Properties predicted by machine learning (not first-principles results):

Q: What does ML-HSE06 give for the (110) facet of cubic Ca3PI3 in #214 (from the bulk band edges)?
A: The CBM depth below vacuum is 2.68 eV.

Task: estimate the ML-HSE06 result for the (110) facet of paraelectric SrBi2Nb2O9 (from the bulk band edges).
Answer: CBM depth below vacuum 3.91 eV

Task: estimate the ML-r2SCAN result for the (010) surface of BaVF5 in P212121 (from the bulk band edges).
Answer: CBM depth below vacuum 3.88 eV

Task: estimate the ML-r2SCAN result for the (010) facet of monoclinic Li12Ga6Sn3O10F26 in #12 (from the bulk band edges).
Answer: CBM depth below vacuum 4.79 eV

Q: What does ML-HSE06 give for the (10-11) facet of hexagonal Al3NbO6 (aluminum niobium oxide) in #194 (from the bulk band edges)?
A: The CBM depth below vacuum is 2.62 eV.

Q: What does ML-HSE06 give for the (110) facet of tetragonal B2SeTe2 in #109 (from the bulk band edges)?
A: The CBM depth below vacuum is 3.25 eV.

Task: estimate the ML-r2SCAN result for the (10-17) facet of rhombohedral Pb4MgSe5 (lead magnesium selenide) in #166 (from the bulk band edges).
Answer: CBM depth below vacuum 3.68 eV

Q: What does ML-r2SCAN give for the (010) surface of GaIrS in Pmn21 (from the bulk band edges)?
A: The CBM depth below vacuum is 4.77 eV.

Q: What does ML-HSE06 give for the (30-2) facet of monoclinic Na(H3PO4)(HMoO4) in #4 (from the bulk band edges)?
A: The CBM depth below vacuum is 3.79 eV.

Q: What does ML-r2SCAN give for the (101) surface of Ba3Tl2S6 in I4/mmm (from the bulk band edges)?
A: The CBM depth below vacuum is 4.19 eV.

Q: What does ML-HSE06 give for the (111) facet of monoclinic Ra2Pt3O8 (radium platinum oxide) in #12 (from the bulk band edges)?
A: The CBM depth below vacuum is 2.79 eV.

Q: What does ML-HSE06 give for the (152) surface of GaIn4P5 in Imm2 (from the bulk band edges)?
A: The CBM depth below vacuum is 4.00 eV.

Task: estimate the ML-r2SCAN+rVV10 result for the (01-14) facet of trigonal Mg2Al2S5 (magnesium aluminum sulfide) in #164 (from the bulk band edges).
Answer: CBM depth below vacuum 3.17 eV

Q: What does ML-r2SCAN+rVV10 give for the (010) facet of monoclinic Sr5SeO4 in #12 (from the bulk band edges)?
A: The CBM depth below vacuum is 0.80 eV.

Q: What does ML-HSE06 give for the (101) surface of Ho2ScN3 in Immm (from the bulk band edges) (remark: 4f levels left out)?
A: The CBM depth below vacuum is 2.59 eV.

Q: What does ML-r2SCAN+rVV10 give for the (12-2) facet of triclinic C6H6ZnN10O2S in #2 (from the bulk band edges)?
A: The CBM depth below vacuum is 2.98 eV.

Q: What does ML-HSE06 give for the (100) facet of monoclinic Ra2Ti6O13 (radium titanium oxide) in #12 (from the bulk band edges)?
A: The CBM depth below vacuum is 1.77 eV.

Task: estimate the ML-HSE06 result for the (001) facet of monoclinic Ba2SiSe4 in #11 (from the bulk band edges).
Answer: CBM depth below vacuum 1.36 eV

Task: estimate the ML-HSE06 result for the (10-10) facet of trigonal Ba3NiTa2O9 (barium nickel tantalum oxide) in #164 (from the bulk band edges).
Answer: CBM depth below vacuum 1.48 eV

Q: What does ML-HSE06 give for the (100) surface of Ga2AlAs3 in I-4m2 (from the bulk band edges)?
A: The CBM depth below vacuum is 3.72 eV.

Task: estimate the ML-r2SCAN result for the (10-1) facet of monoclinic Pr2Ge2O7 in #4 (from the bulk band edges) (remark: 4f levels left out).
Answer: CBM depth below vacuum 2.33 eV

Task: estimate the ML-r2SCAN+rVV10 result for the (01-11) facet of trigonal Mg4CdTe5 (magnesium cadmium telluride) in #156 (from the bulk band edges).
Answer: CBM depth below vacuum 3.65 eV

Task: estimate the ML-HSE06 result for the (001) facet of monoclinic Bi2WO7 (bismuth tungsten oxide) in #3 (from the bulk band edges).
Answer: CBM depth below vacuum 5.14 eV

Task: estimate the ML-r2SCAN result for the (02-21) facet of rhombohedral InBO3 in #146 (from the bulk band edges).
Answer: CBM depth below vacuum 4.34 eV